Ag₂O₁₁Te₄ in Pmmn / ML-r2SCAN / εs: 23.6
Ba₆FeNb₃ in P6₃22 / an ML model of an optimally tuned hybrid with spin-orbit coupling / estimated band gap: 0.36 eV
Sb(0001) contact to single-layer MoTe₂ / ML-r²SCAN+rVV10 / unrelaxed work of separation W_sep: 0.27 J/m²
amorphous Co65C21H14 at 1.639 g/cm³ / ML-r²SCAN+rVV10 (remark: a learned potential made the glass) / E-modulus: 128 GPa
Ir(100) contact to single-layer HfSe₂ / ML-r²SCAN+rVV10 with HSE06 band edges (remark: this method failed a lab check) / n-type barrier height: 0.46 eV
Fe₃MgO₁₄P₄ in C2/m / ML-r²SCAN+U and HSE06 / εs: 7.8
amorphous Ti63W20Bi17 oxide / ML-r²SCAN with HSE06's shift (remark: a learned potential made the glass; this method failed a lab check) / estimated Tauc band gap: 3.82 eV
interface between AuRu and a-Al₂O₃, with 2 O/nm² at the interface / ML-r2SCAN (remark: a learned potential made the glass; this method failed a lab check) / effective work function: 5.37 eV
AsO₄Ru in I4₁md / ML-r2SCAN / ΔHf: -1.13 eV atom⁻¹
crystalline Ru3Re on amorphous SiO2 / ML-r2SCAN (remark: a learned potential made the glass) / unrelaxed work of separation: 0.82 J/m²
Li₅MgNaTe₄ in C2/c, at 300 kelvin / ML-r²SCAN+rVV10 / monoisotopic lattice thermal conductivity: 1.17 W/mK
Ra2Sr2Si3Pd2O3 in R-3m / ML-r2SCAN / rigidity modulus: 35.6 GPa